Estimates, from a fitted model

For each compound: ML-estimated modulus of compression [gigapascals]; ML-estimated Young's modulus [GPa]
OCl is 6.7, 10.8
Ca<sub>10</sub>(VO<sub>4</sub>)<sub>6</sub>(OH)<sub>2</sub> is 75, 91
Cd0.95Se0.05Co2O4 is 208, 162
La<sub>2</sub>Zr<sub>1.69</sub>Ce<sub>0.31</sub>O<sub>7</sub> is 155, 203
CsCr<sub>5</sub>O<sub>8</sub> is 157, 196
SbF<sub>5</sub> (antimony(V) fluoride) (C2/m, monoclinic) is 14.7, 33.8
V<sub>2</sub>Sn is 141, 172
MnAsNi is 99, 121
NdDySb is 64, 92
NbCoNi is 216, 259
CsBi<sub>3</sub> is 27.2, 29.6
CrAu<sub>3</sub> is 135, 105
Sc<sub>0.5</sub>Zr<sub>0.1</sub>F<sub>3.5</sub> is 14.0, 24.8
LiNiF<sub>3</sub> is 83, 110
PrCO<sub>3</sub>F is 103, 111
Dy2CaGa2O7 is 146, 160
SrMnH<sub>9</sub> is 32.3, 58
Nd<sub>2</sub>Ir<sub>4</sub>O<sub>11</sub> is 176, 159
HfCr3Ni3H6O17 is 68, 87
Cmc21 Pr4Zn5Ge6 is 80, 119
Na<sub>2</sub>O<sub>0.8</sub>S<sub>0.2</sub> is 41.8, 60
Ca<sub>2</sub>O (R-3m, rhombohedral) is 41.5, 42.9
Ba<sub>2</sub>CaSr<sub>2</sub>(BiO<sub>4</sub>)<sub>2</sub> is 67, 94
Cs0.5Rb1.5V5O13 is 52, 67
Mg<sub>2</sub>CoTeO<sub>6</sub> is 159, 198
Tl2SiTe3 is 19.5, 21.4
ZrNF (zirconium nitride fluoride) is 167, 218
Al<sub>0.3</sub>Ga<sub>0.7</sub>AsO<sub>4</sub> (P3<sub>1</sub>21, trigonal) is 39.0, 60
Mo<sub>3</sub>Sb<sub>5.83</sub>Te<sub>1.17</sub> is 112, 152
NbHoS is 117, 147
SrReH<sub>9</sub> is 26.5, 44.5
Eu<sub>0.92</sub>Pr<sub>0.08</sub>Co<sub>3</sub>Si<sub>0.32</sub> is 108, 113